Within ML-r2SCAN+U shifted to the HSE06 gap, CuNiCr2O8 [C2/m] is found to have a direct absorption onset at α = 1 μm⁻¹ of 2.7 eV.